Surrogate-model predictions

formula	functional	remark	work of separation [J/m²]
FeRh(110) (Pm$\bar{3}$m)/AgAlS$_{2}$(110) (I$\bar{4}$2d) interface	ML-estimated r2SCAN+rVV10	this method failed a lab check: work of separation	1.6
LaMg$_{3}$(100) (Fm$\bar{3}$m)/Cu(100) (Fm$\bar{3}$m) interface	ML-estimated r2SCAN+rVV10	-	2.3
Be(0001) on BaWO4(001) (scheelite structure)	ML-estimated r2SCAN+rVV10	this method failed a lab check: a work of adhesion's change between two substrates	0.5
NaScO$_{2}$(0001) (R$\bar{3}$m)/YCuO$_{2}$(11$\bar{2}$0) (P6$_{3}$/mmc) interface	ML-estimated r2SCAN+rVV10	-	1.2
Pt$_{3}$Sn(111) coating on Al-terminated V$_{2}$AlC(0001) (211 MAX structure)	ML-estimated r2SCAN+rVV10	this method has passed no lab check, and failed one on pairs that react	4.1
P-62m Pd2Si(0001) on Pm-3m VTc(111)	ML-estimated r2SCAN+rVV10	-	4
Ni$_{2}$In$_{3}$(0001) (P$\bar{3}$m1)/WB$_{2}$(0001) (P6$_{3}$/mmc) interface	ML-estimated r2SCAN+rVV10	-	3.2
Cr$_{2}$AlC(0001) (P6$_{3}$/mmc)/InGaZnO$_{4}$(11$\bar{2}$0) (R3m) interface	ML-estimated r2SCAN+rVV10	this method failed a lab check: work of separation	2.9
Nb$_{4}$N$_{5}$(001) (I4/m)/W(100) (Im$\bar{3}$m) interface	ML-estimated r2SCAN+rVV10	-	5.1
NbO(100) (Pm$\bar{3}$m)/LiZn(100) (Fd$\bar{3}$m) interface	ML-estimated r2SCAN+rVV10	-	3.2
Mo$_{2}$GaC(0001) (P6$_{3}$/mmc)/PdCu$_{3}$(100) (Pm$\bar{3}$m) interface	ML-estimated r2SCAN+rVV10	-	4.5
Pm-3m NdB6(111) on Pm-3m TmTl(111)	ML-estimated r2SCAN+rVV10	-	1.8